{"formula": "CoGeNb2O8", "sg": "P-1", "case": "N on O's site", "xc": "ML-r2SCAN with HSE06 band edges", "remark": "further charges may be stable", "acceptor ionization energy (0/-1) [eV]": 1.32}
{"formula": "NiSi2(111)/1L-α-In2Se3 (octahedral In down)", "xc": "ML-r2SCAN+rVV10", "work per unit area to rigidly separate the interface [J m⁻²]": 0.80}
{"formula": "ZnMo3F20", "sg": "C2/m", "xc": "ML-r2SCAN+U+rVV10", "B_0 [GPa]": 17.4}
{"formula": "Ca2OTe", "sg": "P4/nmm, tetragonal", "case": "Te vacancy defect", "xc": "ML-DD-RSH-CAM", "remark": "further charges may be stable", "(+1/0) CTL above the VBM [eV]": 2.64}
{"formula": "Sr10As6O24S", "sg": "P-3, trigonal", "xc": "ML-r²SCAN", "hole eff. mass [m_e]": 25.9}
{"formula": "SnLa4As2Se", "sg": "P2/m, monoclinic", "xc": "ML-r2SCAN+rVV10", "formation energy [eV atom⁻¹]": -1.72}
{"formula": "HgZnGe2P4", "sg": "I-4", "case": "Co on Zn's site", "xc": "ML-HSE", "remark": "further charges may be stable", "acceptor ionization energy (0/-1) [eV]": 1.17}
{"formula": "CaY2MgO", "sg": "P4/mmm", "xc": "ML-r²SCAN", "electrical resistivity at 300 K [μΩ·cm]": 50}
{"formula": "CdTe", "sg": "P6_422, hexagonal", "case": "In substituting for Cd", "xc": "ML-r2SCAN+rVV10 with HSE06 band edges", "remark": "further charges may be stable", "acceptor ionization energy (0/-1) [eV]": 1.01}
{"formula": "LaMgAsS", "sg": "R3m, rhombohedral", "xc": "ML-HSE", "ε_∞": 7.64}
{"formula": "Ca2Sr3BaSe6", "sg": "P-1, triclinic", "xc": "ML-HSE", "predicted band gap E_g [eV]": 3.00}
{"formula": "amorphous Ga47B32Ca21 oxide", "xc": "ML-r2SCAN+rVV10", "remark": "a learned potential made the glass", "material density [g/cm3]": 3.75}